According to ML-r2SCAN with spin–orbit coupling, Be2Ge2AsP3 [Pc] has a valence spin splitting coefficient α of 0.1492 eV Å.
At the ML-r2SCAN with spin–orbit coupling level, LiBa3TaO6 [R-3c] shows a valence spin splitting coefficient α of 0.0000 eV Å.